Estimates for ideal, clean interfaces

Calculations on fcc Pt(111) on a cubic CuBr(110) substrate with ML-r2SCAN+rVV10 (remark: this method failed a lab check: work of separation) yield a work of separation of 1.2 J/m².

With ML-r2SCAN+rVV10, we obtain for Im-3m Fe(100) on Pm-3n W(100) a work of separation of 5 J/m².

Calculations on orthorhombic AlGaN2(010) [wurtzite (10-10)] on a rhombohedral MgCN2(01-12) substrate with ML-r2SCAN+rVV10 yield a work of separation of 1.5 J/m².

With ML-r2SCAN+rVV10, we obtain for fcc Cu(111) on a zinc-blende ZnTe(111)A substrate (remark: this method failed a lab check: work of separation) a work of separation of 1.1 J/m².